* LuBiTeO6 (P312, #149): ML-r2SCAN meta-GGA isotope-pure κ_ph at room temperature, averaged over directions (BTE, r2SCAN) 3.7 W m-1 K-1
* CoAl4B2O10 (P21/c), at 300 K: ML-r2SCAN+U isotope-pure lattice thermal conductivity (LTC) 13.4 W m-1 K-1